Surrogate-model predictions

crystal, theory, remark, result
TiO2(100) [P42/mnm] with a cubic TmMg(100) overlayer, ML-predicted r2SCAN+rVV10, this method failed a lab check: work of separation, work per unit area to separate the interface into two free surfaces 2.7 J/m²
Im-3m Nb(111) on Fm-3m YN(100), ML-predicted r2SCAN+rVV10, this method failed a lab check: work of separation, work per unit area to separate the interface into two free surfaces 2.32 J/m²
Cmce CoGe2(110) on Pm-3m RbGeI3(110), ML-predicted r2SCAN+rVV10, this method failed a lab check: work of separation, work per unit area to separate the interface into two free surfaces 0.73 J/m²
cubic PdAs2(100) with an orthorhombic ZrGe2(010) overlayer, ML-predicted r2SCAN+rVV10, -, work per unit area to separate the interface into two free surfaces 2.36 J/m²
Fm-3m AcH2(110) on Pnma LaYO3(110), ML-predicted r2SCAN+rVV10, this method failed a lab check: work of separation, work per unit area to separate the interface into two free surfaces 1.16 J/m²
hexagonal Zr(10-11) with a tetragonal Nb5Si3(100) overlayer, ML-predicted r2SCAN+rVV10, -, work per unit area to separate the interface into two free surfaces 3.84 J/m²
Pm-3m YbIn(111) on R-3c Al2O3(01-12), ML-predicted r2SCAN+rVV10, this method failed a lab check: work of separation, work per unit area to separate the interface into two free surfaces 1.43 J/m²
hexagonal Ti(10-10) with a hexagonal NbN(10-12) overlayer, ML-predicted r2SCAN+rVV10, -, work per unit area to separate the interface into two free surfaces 5.13 J/m²
trigonal CaZn2As2(10-11) with an orthorhombic CaSnO3(010) overlayer, ML-predicted r2SCAN+rVV10, -, work per unit area to separate the interface into two free surfaces 1.38 J/m²
rhombohedral KYS2(10-14) with a tetragonal V8N(100) overlayer, ML-predicted r2SCAN+rVV10, this method failed a lab check: work of separation, work per unit area to separate the interface into two free surfaces 1.66 J/m²
orthorhombic ScSi(010) with a hexagonal Ru(10-10) overlayer, ML-predicted r2SCAN+rVV10, -, work per unit area to separate the interface into two free surfaces 3.8 J/m²
rhombohedral ZnSnF6(01-12) with an orthorhombic LaInO3(110) overlayer, ML-predicted r2SCAN+rVV10, -, work per unit area to separate the interface into two free surfaces 1.52 J/m²
rhombohedral Ga2O3(10-11) with a cubic BeS(110) overlayer, ML-predicted r2SCAN+rVV10, -, work per unit area to separate the interface into two free surfaces 1.29 J/m²
cubic LiF(100) with a tetragonal SnF4(001) overlayer, ML-predicted r2SCAN+rVV10, -, work per unit area to separate the interface into two free surfaces 0.11 J/m²
Fm-3m HoTe(100) on P42/mnm SnO2(100), ML-predicted r2SCAN+rVV10, this method failed a lab check: work of separation, work per unit area to separate the interface into two free surfaces 1.85 J/m²
trigonal CaCd2As2(10-11) with an orthorhombic Pd7Se4(010) overlayer, ML-predicted r2SCAN+rVV10, this method failed a lab check: work of separation, work per unit area to separate the interface into two free surfaces 1.32 J/m²
Cmmm Ta5B6(010) on Pm-3n V3Si(110), ML-predicted r2SCAN+rVV10, -, work per unit area to separate the interface into two free surfaces 5.64 J/m²
rhombohedral MgPSe3(0001) with a trigonal MgO2H2(0001) overlayer, ML-predicted r2SCAN+rVV10, -, work per unit area to separate the interface into two free surfaces 0.21 J/m²
Ag(111) on top of SnO2-terminated BaSnO3(001) (cubic perovskite structure), ML-predicted r2SCAN+rVV10, this method failed a lab check: a work of adhesion's change between two substrates, reversible work per unit area to separate the interface into two free surfaces 1.2 J/m²
Im-3m W(110) on P4/mmm PdHg(101), ML-predicted r2SCAN+rVV10, -, work per unit area to separate the interface into two free surfaces 3.46 J/m²
cubic ThTe(100) with a cubic LuRh2(100) overlayer, ML-predicted r2SCAN+rVV10, -, work per unit area to separate the interface into two free surfaces 4.58 J/m²
Fd-3m LaRh2(100) on R-3 La4Ti3O12(10-14), ML-predicted r2SCAN+rVV10, this method failed a lab check: work of separation, work per unit area to separate the interface into two free surfaces 1.89 J/m²
P63/mmc Zr(0001) on Fm-3m PbSe(100), ML-predicted r2SCAN+rVV10, this method failed a lab check: work of separation, work per unit area to separate the interface into two free surfaces 2.54 J/m²
cubic LaAlO3(110) with a cubic ThN(110) overlayer, ML-predicted r2SCAN+rVV10, this method failed a lab check: work of separation, work per unit area to separate the interface into two free surfaces 2.61 J/m²